formula  space group  theory  mean linear thermal expansion at 300 K [ppm/K]
rhombohedral silver indium selenide (AgInSe2)  R-3m  ML-r2SCAN  23.2